Estimates, from a fitted model

For each compound: ML-estimated fundamental band gap [electron-volts]; ML-estimated θ_D [K]
Na2CdSe2O6: 4.7 316
K2FeO2: 2.2 287
Ca2YPO6: 6.3 562
SnGeSe4: 2.0 176
Ba2ScSbS6: 1.8 267
La2SrNiO5: 2.5 361
SrAgSb4As3Se12: 1.1 184
Rb3AgAs4Se8 (space group C2/c): 1.7 154
TiCo2PtO6: 1.8 447
NaSb0.9Si0.1: 0.9 187
Ba2Pb0.75Zn0.25O4: 1.9 276
Na1.8Li0.2AuBi: 0.50 151
Rb1.9Cs0.1TeBr6: 2.1 130
CrISb: 0.67 186
Bi2Gd0.3Al0.7S4Cl (space group P4/mmm): 1.5 213
Na0.3Ru0.7S1.9: 0.74 354
FeNa0.75Cu0.25Se2: 0.65 194
TeS3: 2.0 175
Zn0.15Hg0.85Se: 0.46 156
MoSe1.7Te0.3 (space group P63/mmc): 1.4 247
KPb2BO3F2: 3.9 210
Li0.3Ag0.7CrS2: 1.2 259
Be2Si: 1.1 959
Ca2.85Ba0.15Sb2: 1.2 239
Ag3Hg2In3S8: 1.6 183
BiAsOSe2: 0.9 189
Rb4Sn0.5Si0.5Te4: 1.8 119
SrVNO2: 1.8 416
Sr4Ga4SiS12: 3.6 287
Cd2PCl: 2.1 194
Ba2NiW0.99Mo0.01S6: 0.9 252
GeAsSe3: 1.6 187